Estimated by a model fitted to DFT

CoAl(110) on LiF(001) (rock salt structure) by ML-estimated r2SCAN+rVV10 (remark: this method failed a lab check: a work of adhesion's change between two substrates) -> work of separation 0.34 J/m²
413 MAX phase AlTi4N3(0001)/hexagonal AlB2(10-11) by ML-estimated r2SCAN+rVV10 -> work of separation 4.81 J/m²
monoclinic Pt3Si(11-1)/CsCl-type PrCd(111) by ML-estimated r2SCAN+rVV10 -> work of separation 3.7 J/m²
Fd-3m LaPt2(111) on Fm-3m Ir(110) by ML-estimated r2SCAN+rVV10 -> work of separation 4.26 J/m²
tetragonal SrGa4(112)/hexagonal Mg(10-10) by ML-estimated r2SCAN+rVV10 -> work of separation 1.28 J/m²
P63/mmc Co(10-11) on P63mc CdSe(10-10) by ML-estimated r2SCAN+rVV10 (remark: this method failed a lab check: work of separation) -> work of separation 1.28 J/m²
InSe(0001) [P63/mmc]/trigonal CdAs2O6(10-10) by ML-estimated r2SCAN+rVV10 -> work of separation 0.32 J/m²
orthorhombic LiC(112)/cubic AlAs(110) by ML-estimated r2SCAN+rVV10 -> work of separation 1.34 J/m²
fluorite-type NiSi2(110)/hcp Lu(0001) by ML-estimated r2SCAN+rVV10 -> work of separation 3.52 J/m²
orthorhombic SrNbO3(101)/tetragonal BaTe3(001) by ML-estimated r2SCAN+rVV10 (remark: this method failed a lab check: work of separation) -> work of separation 1.43 J/m²
hexagonal Cr2AlC(0001)/cubic VN(100) by ML-estimated r2SCAN+rVV10 -> work of separation 3.38 J/m²
tetragonal NbPd3(101)/hexagonal BaAgP(0001) by ML-estimated r2SCAN+rVV10 (remark: this method failed a lab check: work of separation) -> work of separation 1.22 J/m²
CsCl-type NdZn(100)/cubic PbSe(111) by ML-estimated r2SCAN+rVV10 (remark: this method failed a lab check: work of separation) -> work of separation 1.95 J/m²
A15 Cr3Si(100)/AuCu3-type TmIn3(100) by ML-estimated r2SCAN+rVV10 -> work of separation 3.27 J/m²
δ-Ni2Si(101)/fcc Rh(110) by ML-estimated r2SCAN+rVV10 -> work of separation 4.54 J/m²
tetragonal PdHg(110)/orthorhombic YSi(111) by ML-estimated r2SCAN+rVV10 -> work of separation 2.11 J/m²